Sr3Sc4Se9 is known to have a room-temperature ML-estimated Hill shear modulus of 26 gigapascals.